Estimated by a model fitted to DFT

* film of Ni3Ge(110) [Pm-3m] on Zr(10-10) [P63/mmc]: estimated r2SCAN+rVV10 work of separation (WoS) 5.1 J/m²
* I-42d CuInSe2(101) on P63/mmc MnTe(0001): estimated r2SCAN+rVV10 work of separation (WoS) 0.5 J/m²
* film of Ag(110) [Fm-3m] on TbMg(100) [Pm-3m]: estimated r2SCAN+rVV10 work of separation (WoS) 2.4 J/m²
* Fm-3m Au(100) on F-43m BeTe(110): estimated r2SCAN+rVV10 (remark: this method failed a lab check: work of separation) work of separation (WoS) 1 J/m²
* film of NbGa3(001) [I4/mmm] on AgScSe2(10-12) [P-3m1]: estimated r2SCAN+rVV10 (remark: this method failed a lab check: work of separation) work of separation (WoS) 1.5 J/m²
* film of PdSe2(001) [Pbca] on YCuS2(100) [Pnma]: estimated r2SCAN+rVV10 work of separation (WoS) 0.4 J/m²
* film of WSi2(101) [I4/mmm] on Ag(100) [Fm-3m]: estimated r2SCAN+rVV10 work of separation (WoS) 2.3 J/m²
* I4/mmm TiAl3(001) on Amm2 SrNb6O16(010): estimated r2SCAN+rVV10 (remark: this method failed a lab check: work of separation) work of separation (WoS) 2.3 J/m²